Mg2ZnGa5 in Pbam, Mg–Ga antisite pair, charge: 0
functional: ML-DFT-r2SCAN
energy cost of swapping two nearby atoms: 0.07 eV

YMg2P2 in P-3m1, P–Y antisite pair, charge: 0
functional: ML-DFT-r2SCAN
energy cost of swapping two nearby atoms: 6.45 eV

Y4SiSe3 in I4/mmm, Si–Y antisite pair, charge: 0
functional: ML-DFT-r2SCAN
energy cost of swapping two nearby atoms: 8.83 eV

Y2CoCuC in P4/mmm, Cu–Co antisite pair, charge: 0
functional: ML-DFT-r2SCAN
energy cost of swapping two nearby atoms: 1.29 eV